amorphous Bi oxide by ML-r2SCAN (remark: a learned potential made the glass) -> zero-frequency dielectric constant 25.4